Predictions of a model fitted to DFT

Calculations on MnBe15S16 (I-43m) with ML-HSE06 yield a clamped-ion dielectric permittivity ε(∞) of 4.82.